- HfTi<sub>2</sub>Al<sub>9</sub>Ni<sub>12</sub> in Immm: ML-r2SCAN meta-GGA DOS at the Fermi level 0.55 per eV per atom
- WNb<sub>12</sub>Ir<sub>3</sub> in Pmmm: ML-r2SCAN meta-GGA DOS at the Fermi level 0.68 per eV per atom
- LuPt2Sn in Amm2: ML-r2SCAN meta-GGA DOS at the Fermi level 0.32 per eV per atom
- Hf<sub>3</sub>Ru<sub>5</sub>B<sub>2</sub> in P4/mbm: ML-r2SCAN meta-GGA DOS at the Fermi level 0.54 per eV per atom
- Ti<sub>5</sub>Ni<sub>2</sub>Pd<sub>2</sub>Ru in P4/mmm: ML-r2SCAN meta-GGA DOS at the Fermi level 0.9 per eV per atom
- InCrTe3 in P21/m: ML-r²SCAN+rVV10 DOS at the Fermi level 0.12 per eV per atom
- MnNi2Ag2 in P4mm: ML-r2SCAN meta-GGA DOS at the Fermi level 0.48 per eV per atom
- ZrPt<sub>2</sub>Zn in Fm-3m: ML-r2SCAN meta-GGA DOS at the Fermi level 0.46 per eV per atom
- ZrIr<sub>6</sub>Zn<sub>5</sub> in Cmmm: ML-r2SCAN meta-GGA DOS at the Fermi level 0.36 per eV per atom
- Ni<sub>7</sub>SnP<sub>2</sub> in C2/m: ML-r2SCAN meta-GGA DOS at the Fermi level 0.52 per eV per atom
- La<sub>2</sub>Pd<sub>6</sub>InAs in R-3m: ML-r2SCAN meta-GGA DOS at the Fermi level 0.27 per eV per atom
- Cu2SnTe3 in P21/m: ML-r²SCAN+rVV10 DOS at the Fermi level 0.27 per eV per atom
- VPdCuSn in I-4m2: ML-r2SCAN meta-GGA DOS at the Fermi level 0.40 per eV per atom
- Au<sub>2</sub>Pd<sub>2</sub>Sn in Fdd2: ML-r2SCAN meta-GGA DOS at the Fermi level 0.33 per eV per atom
- Sn8Ge16Te7S in R3m: ML-r2SCAN meta-GGA DOS at the Fermi level 0.061 per eV per atom
- Zr<sub>2</sub>Ti<sub>3</sub>Nb<sub>18</sub>Al<sub>5</sub>W<sub>12</sub> in I-42m: ML-r2SCAN meta-GGA DOS at the Fermi level 1.0 per eV per atom